Note: every value here is a machine-learned estimate of the named method's result; none was calculated or measured. Some random noise has been added.

Question: For the Cr(110)/Pd₂Si(10-11) junction incorporating 1/4 ML of Cl (remark: not checked against measurements), what is the relaxed separation work in ML-predicted r2SCAN? Answer: 1.3 J/m^2.
[ML-predicted r2SCAN+rVV10] The relaxed separation work (lower of the values for leaving the impurity on the film or on the substrate) for a layer of Ti(0001) on a substrate of TiB(210) with Al at an areal density of 12.8 nm^-2 sandwiched between them (remark: this method has passed no lab check, and failed one on pairs that react) is 3.9 J/m^2.
Applied to the W(110)/RhSi(001) stack with a sheet density of 4.6e14 C atoms per cm² between the layers (remark: this method has passed no lab check, and failed one on pairs that react), ML-predicted r2SCAN+rVV10 gives the separation energy per unit area (after relaxation, impurity kept on the side that minimizes the energy) as 3.2 J/m^2.
The relaxed film-substrate work of separation that ML-predicted r2SCAN+rVV10 assigns to the Mo(110)-on-LaScO₃(010) interface carrying N at an areal density of 13.8 nm^-2 (remark: this method failed a lab check: a work of adhesion's change between two substrates) is 0.97 J/m^2.
Method: ML-predicted r2SCAN+rVV10; property: separation energy per unit area (after relaxation, impurity kept on the side that minimizes the energy); structure: a layer of Bi(0001) on a substrate of MgB-terminated MgB₂(10-14) with 1.2e15 atoms/cm² of F sandwiched between them (remark: this method has passed no lab check, and failed one on pairs that react); value: 0.54 J/m^2.
What does ML-predicted r2SCAN give for the interfacial work of separation (both surfaces relaxed, impurity retained by the one that binds it more strongly) of Pt(111) on LiCl(110) with a sheet density of 5.5e14 Cl atoms per cm² where the two meet (remark: not checked against measurements)? about 0.2 J/m^2.
Property: interfacial work of separation; system: an interface holding an amount of C equivalent to 1/4 ML between Au(111) and Mo-terminated Mo₃Si(001) (remark: not checked against measurements); ML-predicted r2SCAN value: about 1.8 J/m^2.
At the ML-predicted r2SCAN level, the relaxed separation work for Au(001) deposited over O at 10.3 atoms per nm² on C-terminated WC(0001) (remark: not checked against measurements) is 0.23 J/m^2.
